Output of a DFT surrogate (not first-principles results).

Formula & Symmetry & Case & Theory & Remark & Result \\
\hline
LiAl4 & I4/m & (310) surface & ML-r²SCAN & - & WF 3.95 eV \\
amorphous Zn63Sn25Ir12 oxide & - & - & ML-r2SCAN with HSE06's shift & a learned potential made the glass; this method failed a lab check & predicted Tauc band gap 2.47 eV \\